# Learned estimates of DFT results for real and hypothetical materials (not calculations)

AlInNi$_{2}$O$_{5}$ (space group Cmcm, orthorhombic), at 300 kelvin by ML-r2SCAN+U → lattice thermal conductivity without isotope scattering 14.2 W m⁻¹ K⁻¹
AlHo$_{2}$Se (space group Amm2, orthorhombic) by ML-r2SCAN → E$_{f}$ -1.20 eV/atom
Pm$\bar{3}$m RuAl(100) deposited on Fm$\bar{3}$m SnTe(100), lattice match 3 by ML-r2SCAN+rVV10 with HSE06 band edges (remark: this method failed a lab check) → n-SBH 0.32 eV
melt-quenched amorphous (In$_{0.56}$Al$_{0.44}$)$_{2}$O$_{3}$ by ML-r2SCAN+rVV10 (remark: a learned potential made the glass) → Young's modulus E 121 GPa
Zn$_{2}$TeS (space group R3m, rhombohedral) by ML-r2SCAN → high-frequency dielectric constant ε$_{∞}$ (r2SCAN) 6.79
Pnnm Zr$_{2}$Se(010) grown on P$\bar{6}$2m TaN(11$\bar{2}$0) by ML-r2SCAN+rVV10 (remark: this method failed a lab check) → W$_{sep}$ 3.45 J m⁻²
I4mm BaSrTi2O6(110) [perovskite (100)] on R-3m MoGa2(10-11), fit 3 by ML-r2SCAN+rVV10 (remark: this method failed a lab check) → W$_{sep}$ 1.60 J m⁻²
Ca3F7 (space group C2/m), (201) surface, from the bulk band edges by ML-r2SCAN → ionization energy 8.45 eV
InAlP2 (space group I-42d), Mg on In's site, in the growth that favours it most by ML-r2SCAN+rVV10 with HSE06 band edges (remark: further charges may be stable) → formation energy for E$_{F}$ in the middle of the band gap 0.33 eV
In$_{0.5625}$Ga$_{0.4375}$As/In$_{0.375}$Al$_{0.125}$Ga$_{0.5}$As interface on a (001) In$_{0.25}$Al$_{0.75}$As substrate by ML-HSE06+SOC (remark: this method failed a lab check) → ΔE$_{c}$ (In$_{0.375}$Al$_{0.125}$Ga$_{0.5}$As relative to In$_{0.5625}$Ga$_{0.4375}$As) 0.22 eV
Li$_{2}$B$_{3}$O$_{4}$N (space group Pm, monoclinic) by ML-r2SCAN → effective mass of a hole (m*$_{h}$) 2.05 mₑ
Ta$_{2}$MgN$_{4}$ (space group Fd$\bar{3}$m, cubic) by ML-r2SCAN → E$_{f}$ -1.29 eV/atom
Mo$_{2}$NiO$_{7}$ (space group C2, monoclinic), neutral $\mathrm{V_{O}}$ defect, μ_O at the O-rich limit by ML-r2SCAN → formation enthalpy 3.31 eV
PtTe$_{2}$ monolayer supported on Nb(110) by ML-r2SCAN+rVV10 → ideal work of separation (unrelaxed) 2.02 J m⁻²
CaB12C2 (space group Imma), temperature: 300 by ML-r2SCAN → directionally averaged lattice thermal conductivity κ$_{l}$ at room temperature for a monoisotopic composition (Peierls–Boltzmann equation, r2SCAN) 58 W m⁻¹ K⁻¹
Zn$_{6}$TiZr$_{5}$ (space group Cmmm, orthorhombic), (100) surface by ML-r2SCAN → work function φ 4.16 eV